Estimates, from a fitted model

# ML-estimated Debye temperature [kelvins]; ML-estimated coefficient of thermal conductivity [W/(cm K)]; ML-estimated formation enthalpy [eV/atom]
SbNdCo: 260 0.0184 -0.77
Hf-Nd compound Hf0.9Nd0.1: 220 0.130 -0.07
Mo4Ir2O: 350 0.109 -0.42
ErGe2Pd2: 260 0.213 -0.80
Ba2MnCu2P2O2 (No. 139): 280 0.0213 -1.47
manganese rhodium palladium boride (Mn2.66Rh4.3Pd0.7B2): 350 0.123 -0.40
TlIn2SiAgS6: 210 0.0053 -0.66
Nb6PMn6: 430 0.059 -0.30
LaSr0.48Fe0.52CdO4: 380 0.0194 -2.56
Al2Si4O: 540 0.073 -0.56
CaCeGe: 250 0.0190 -0.76
silver tungsten sulfide (Ag2WS4): 150 0.0141 -0.35
Ti1.96O0.04Zr3: 280 0.148 -0.08
titanium vanadium aluminum nitride (TiV2AlN2): 650 0.134 -1.15
nickel germanide (Ni2Ge): 340 0.220 -0.31
DyLa2O6V: 390 0.0268 -3.55
La0.29Lu0.71MnNi: 240 0.063 -0.31
Co-Fe-Cr-Ga compound Co0.26Fe1.74CrGa: 410 0.077 -0.13
Nb-Mo compound Nb0.85Mo0.15: 280 0.456 -0.05
Ti5Si1.1Ge1.9: 490 0.109 -0.76
barium platinum phosphide (BaPtP3): 300 0.0309 -0.93
hafnium germanide (HfGe12): 330 0.142 -0.09
Ti-Hg compound TiHg2: 190 0.177 -0.14
Ce0.931Nd0.049Sb0.81S1.21 (No. 129): 260 0.0250 -1.78
MoTaICoZr: 240 0.068 -0.42
NbTe1.9S0.1: 190 0.0181 -0.54
Na3Cd3Si3As7: 230 0.0147 -0.34
Cd0.7Mg0.3: 220 0.63 -0.07
S7F5: 180 0.0154 -0.84
Eu-Pt-Bi compound EuPtBi2: 150 0.100 -0.74
K2LaAs2Se7: 170 0.0065 -0.92
Ho-Tb compound Ho0.15Tb0.85: 170 0.074 -0.07